Estimates for ideal, clean interfaces

| compound | functional | remark | work of separation [J/m²] |
|---|---|---|---|
| GeTe(100) [Fm-3m] grown on PbBrF(001) [P4/nmm] | ML-predicted r2SCAN+rVV10 | - | 0.4 |
| TmAu(110) [Pm-3m] grown on W<sub>5</sub>Si<sub>3</sub>(110) [I4/mcm] | ML-predicted r2SCAN+rVV10 | - | 3.2 |
| YPt<sub>2</sub>(110) [Fd-3m] grown on TiC(100) [Fm-3m] | ML-predicted r2SCAN+rVV10 | - | 2.7 |
| V<sub>6</sub>C<sub>5</sub>(0001) [P3<sub>1</sub>12] grown on CaF<sub>2</sub>(111) [Fm-3m] | ML-predicted r2SCAN+rVV10 | this method failed a lab check: work of separation | 0.8 |
| PrPt<sub>2</sub>(100) [Fd-3m] grown on SnO(001) [P4/nmm] | ML-predicted r2SCAN+rVV10 | this method failed a lab check: work of separation | 1.5 |
| Ni<sub>3</sub>S<sub>2</sub>(10-11) [R32] grown on BaTiO<sub>3</sub>(100) [P4mm] | ML-predicted r2SCAN+rVV10 | this method failed a lab check: work of separation | 1.2 |
| I41/amd Mo2N(101) on Pm-3m RbCaF3(110) | ML-predicted r2SCAN+rVV10 | this method failed a lab check: work of separation | 1 |
| Im-3m Mo(110) on P-421c Pd4S(100) | ML-predicted r2SCAN+rVV10 | - | 4.6 |
| P63/m Nb3Se4(10-10) on Fm-3m Co2FeAl(110) | ML-predicted r2SCAN+rVV10 | - | 1.9 |
| Fm-3m K2Pt(111) on P63/mmc BN(0001) | ML-predicted r2SCAN+rVV10 | - | 0.3 |
| Ti<sub>3</sub>AlC<sub>2</sub>(0001) [P6<sub>3</sub>/mmc] grown on Lu<sub>2</sub>WO<sub>6</sub>(001) [P2/c] | ML-predicted r2SCAN+rVV10 | this method failed a lab check: work of separation | 3.4 |
| TaB<sub>2</sub>(10-11) [P6/mmm] grown on Ba<sub>2</sub>BiSbO<sub>6</sub>(11-20) [R-3] | ML-predicted r2SCAN+rVV10 | this method failed a lab check: work of separation | 1.8 |
| SrRuO<sub>3</sub>(010) [Pnma] grown on Nb<sub>3</sub>Sn(100) [Pm-3n] | ML-predicted r2SCAN+rVV10 | - | 4.3 |
| NdTe(100) [Fm-3m] grown on ScSb(100) [Fm-3m] | ML-predicted r2SCAN+rVV10 | - | 0.8 |
| CuS<sub>2</sub>(100) [Pa-3] grown on LaPt<sub>2</sub>(110) [Fd-3m] | ML-predicted r2SCAN+rVV10 | - | 2.1 |
| TiIr<sub>3</sub>(111) [Pm-3m] grown on MgPdF<sub>6</sub>(0001) [R-3] | ML-predicted r2SCAN+rVV10 | this method failed a lab check: work of separation | 3.5 |
| Co<sub>2</sub>FeSi(111) [Fm-3m] grown on Sm<sub>2</sub>O<sub>2</sub>S(0001) [P-3m1] | ML-predicted r2SCAN+rVV10 | this method failed a lab check: work of separation | 2.6 |
| MgTa<sub>2</sub>O<sub>6</sub>(101) [P4<sub>2</sub>/mnm] grown on ZnCN<sub>2</sub>(110) [I-42d] | ML-predicted r2SCAN+rVV10 | - | 0.6 |
| P4/mmm TaRu(101) on Pm-3m ZrIr3(110) | ML-predicted r2SCAN+rVV10 | - | 5.4 |
| Pm-3m SrMg(100) on Fm-3m Pt(100) | ML-predicted r2SCAN+rVV10 | - | 4.4 |
| Fm-3m YH2(110) on Cmcm CaPtO3(110) | ML-predicted r2SCAN+rVV10 | this method failed a lab check: work of separation | 4.8 |
| Pnma Ni2Si(101) on Cmce Bi2TeO6(110) | ML-predicted r2SCAN+rVV10 | this method failed a lab check: work of separation | 2.2 |
| CuCl(110) [F-43m] grown on Cu<sub>2</sub>HgGeS<sub>4</sub>(110) [I-42m] | ML-predicted r2SCAN+rVV10 | - | 0.6 |
| Nb<sub>3</sub>Te(111) [Pm-3n] grown on ZnS(0001)A [P6<sub>3</sub>mc] | ML-predicted r2SCAN+rVV10 | this method failed a lab check: work of separation | 2.4 |